Estimates for ideal, clean interfaces

Q: What does ML-predicted r2SCAN+rVV10 give for tetragonal WSi2(101) grown on tetragonal InGaAs2(100) [zincblende (110)] (remark: this method failed a lab check: work of separation)?
A: The work of separation is 1.47 J/m².

Q: What does ML-predicted r2SCAN+rVV10 give for hexagonal Hf2S(0001) grown on rhombohedral Ni3S2(21-31)?
A: The work of separation is 3.74 J/m².

Q: What does ML-predicted r2SCAN+rVV10 give for orthorhombic Pd2B(110) grown on cubic BaS(100) (remark: this method failed a lab check: work of separation)?
A: The work of separation is 1.12 J/m².

Q: What does ML-predicted r2SCAN+rVV10 give for cubic TiIr3(110) grown on cubic NaCl(100) (remark: this method failed a lab check: work of separation)?
A: The work of separation is 0.64 J/m².

Task: estimate the ML-predicted r2SCAN+rVV10 result for P-3m1 CaMg2Sb2(0001) on Fm-3m CaS(100).
Answer: work of separation 0.75 J/m²

Task: estimate the ML-predicted r2SCAN+rVV10 result for cubic Nb3Te(111) grown on orthorhombic ThS2(001) (remark: this method failed a lab check: work of separation).
Answer: work of separation 1.99 J/m²

Q: What does ML-predicted r2SCAN+rVV10 give for rhombohedral InF3(10-14) grown on tetragonal Ba2OTe(001)?
A: The work of separation is 1.13 J/m².

Q: What does ML-predicted r2SCAN+rVV10 give for cubic LiCl(100) grown on rhombohedral BaSnF6(10-10)?
A: The work of separation is 0.34 J/m².